Estimates, from a fitted model

ML-estimated static dielectric constant:
Sb<sub>2</sub>Te<sub>0.02</sub>Se<sub>2.98</sub> 90
Ba<sub>2</sub>ErTaO<sub>6</sub> 32.5
HSbO<sub>3</sub> 11.9
AlSe (aluminum monoselenide) 8.4
Rb<sub>2</sub>Ge<sub>2</sub>Pb<sub>2</sub>O<sub>7</sub> 12.7
LiNbI<sub>6</sub> [R-3] 11.3
PbSn<sub>0.8</sub>Ti<sub>0.2</sub>O<sub>3</sub> [P4mm] 183
Sr<sub>10</sub>P<sub>2</sub>Si<sub>3</sub>O<sub>13</sub> 12.5